Crystal, Symmetry, Functional, Result
triclinic C9H8ClN9O6, P-1, ML-r2SCAN+rVV10 shifted to the HSE06 gap, direct absorption at 589 nm 0.0 per μm
rhombohedral intermetallic Mg5Ti5GaAg, R-3, ML-DFT-r2SCAN, reflectance (dip in reflectance) 54.4 %